Predictions of a model fitted to DFT for possibly hypothetical materials (not first-principles results)

TlSbP₂S₇ in C2 / ML-r²SCAN+rVV10 / energy separation ΔE to the next valence band: 0.388 eV
NbClF₈ in Pcca / ML-r²SCAN+rVV10 / energy separation ΔE to the next valence band: 0.002 eV
LiAgSn₂Br₆ in P1̄ / ML-r²SCAN+rVV10 / energy separation ΔE to the next valence band: 0.058 eV
RbTl2AlCl4 in P2/m / ML-r²SCAN+rVV10 / energy separation ΔE to the next valence band: 1.537 eV